# Predictions of a model fitted to DFT for materials that may not exist (not simulated directly)

CdY2Se4 (Fd-3m) / ML-HSE / electronic polarisability 30.2 Å³ per formula unit
RbSeS4 (P-1) / ML-HSE / electronic polarisability 22.2 Å³ per formula unit
SrPbZn2F8 (I-4) / ML-HSE / electronic polarisability 13.6 Å³ per formula unit
Sr3V2Te2O14 (P-1) / ML-r²SCAN / electronic polarisability 32.5 Å³ per formula unit